Estimated by a model fitted to DFT

Silver migration by the interstitial mechanism in ZrSiO4 (I41/amd) (zircon-type, charge 0) was studied in ML-r2SCAN, where its migration energy equals 0.06 eV. Mn_i, q = +2 in polar orthorhombic HfO2 was studied in estimated r2SCAN, where its activation energy for migration equals 2.72 eV. Vacancy-mediated Mn_Si (V_Si partner), q = -1 in SiC (P63mc) (4H) was studied in ML-estimated r2SCAN, where its migration enthalpy equals 3.93 eV. Interstitial vanadium diffusion in garnet Y3Al5O12 (doubly positive) was studied in ML-estimated DFT-r2SCAN, where its migration barrier equals 1.07 eV.